{"compound": "AgZn3Al2", "space_group": "Pmc21", "method": "ML-r2SCAN meta-GGA", "atomization energy per atom [eV atom⁻¹]": 2.3}
{"compound": "P63/mmc WSe2(0001) on Cmc21 Si2N2O(110)", "method": "ML-r2SCAN+rVV10", "interfacial dipole energy [eV]": -0.8}
{"compound": "KAlSiS4", "space_group": "I-4", "method": "ML-HSE06 hybrid DFT", "estimated minimum direct band gap with spin-orbit coupling [eV]": 4.8}
{"compound": "Ba2PrSbO6", "space_group": "Fm-3m", "method": "ML-r2SCAN meta-GGA", "Fröhlich α (holes)": 6}